Surrogate-model predictions

With estimated DFT-HSE06, we obtain for the hafnium-fluorine pair (Hf(Ge)–Fᵢ) in diamond-cubic Ge in Fd3̄m a pairing energy ((Hf(Ge)–Fᵢ)⁻ formed from Hf(Ge)⁰ + Fᵢ⁻, positive means attraction) of 0.59 eV.
Calculations on the yttrium-chromium pair (Y(Al)–Crᵢ) in wurtzite AlN in P6₃mc with estimated DFT-HSE06 yield a pairing energy ((Y(Al)–Crᵢ)⁻ formed from Y(Al)⁰ + Crᵢ⁻, positive means attraction) of 0.72 eV.